Properties predicted by machine learning for possibly hypothetical materials:

| compound | symmetry | system | functional | remark | result |
|---|---|---|---|---|---|
| La2 O11 Te4 | P2<sub>1</sub>/c | - | ML-HSE06 hybrid DFT | - | electronic part of the relative permittivity (ε<sub>el</sub>) 3.96 |
| Hf<sub>2</sub>Ni in contact with cadmium telluride (001) | - | - | ML-r2SCAN meta-GGA | - | interfacial energy 0.27 J/m2 |
| O8 Pb3 Se1 Zr3 | I4mm | - | ML-r²SCAN and r²SCAN+rVV10 | - | static dielectric constant ε<sub>0</sub> 53.3 |
| As1 C6 Sc1 | P6<sub>3</sub>mc | - | ML-HSE06 hybrid DFT | - | ΔE<sub>f</sub> 0.08 eV/atom |
| ZnSiN2 | P41212 | - | ML-r2SCAN meta-GGA | without LO-TO splitting | highest-frequency Γ mode without LO–TO splitting 984 cm⁻¹ |
| Mg12 Y5 Zn12 | Cm | - | ML-DFT (PBEsol) | - | bulk elastic modulus 57 GPa |
| CdGaPS | R3m | O on S's site, in the growth that favours it most | ML-r²SCAN with HSE06 band edges | further charges may be stable | formation energy for E<sub>F</sub> in the middle of the band gap 0.56 eV |
| Ca3 In2 O6 | R3m | (11-20) face | ML-r2SCAN meta-GGA | - | valence band maximum below the vacuum level 4.89 eV |
| Al2 Ge2 O7 | C2/m | - | an ML model of an optimally tuned hybrid with spin-orbit coupling | - | predicted VBM–CBM gap 7.25 eV |
| In2 O6 Sc1 Y1 | R3 | - | ML-HSE06 hybrid DFT | - | electronic part of the relative permittivity (ε<sub>el</sub>) 3.97 |
| Wadsley–Roth Nb<sub>9</sub>PO<sub>25</sub> | I-4 | (210) face, from the bulk band edges | ML-r2SCAN meta-GGA | - | valence band maximum below the vacuum level 7.97 eV |
| amorphous Zn87Ge13 oxide | - | - | ML-r2SCAN meta-GGA | a learned potential made the glass | static dielectric constant ε<sub>0</sub> 11.8 |
| C1 Sc2 Se1 | Fd-3m | - | ML-DFT (PBEsol) | - | intrinsic resistivity at 300 K 41.6 μΩ·cm |
| B6 O12 Se1 Zn4 | I-43m | - | ML-r2SCAN meta-GGA | - | static dielectric constant ε<sub>0</sub> 7.8 |
| Fe2 O5 Tl2 | Cmcm | - | ML-r2SCAN meta-GGA | - | ΔE<sub>f</sub> -1.18 eV/atom |
| Mg4AlZn3Pd4 | P42/mmc | - | ML-r2SCAN meta-GGA | - | modulus of rigidity 33.1 GPa |